At the ML-r2SCAN+rVV10 with HSE06 band edges level, monolayer PtS2 on 1T-TaS2 (remark: this method failed a lab check) shows an n-type barrier height of 1.0 eV.